{"formula": "amorphous Mg58Ta42 oxide", "xc": "ML-r²SCAN+rVV10", "remark": "a learned potential made the glass", "volumetric mass density [g cm⁻³]": 6.09}
{"formula": "BaMnC", "sg": "P4/nmm", "case": "(001) surface", "xc": "ML-r2SCAN meta-GGA", "H adsorption energy (r2SCAN) [eV]": -0.65}